# Predictions of a model fitted to DFT (not simulated directly)

[ML-r2SCAN+rVV10 with HSE06 band edges] Im-3m Mo(100)/Fd-3m La2Hf2O7(110) (remark: this method failed a lab check): electron Schottky barrier = 1.8 eV
[ML-r2SCAN+rVV10 with HSE06 band edges] Fm-3m Ni(100)/P3121 GaPO4(10-10), coincidence cell 2 (remark: this method failed a lab check): electron Schottky barrier = 0.8 eV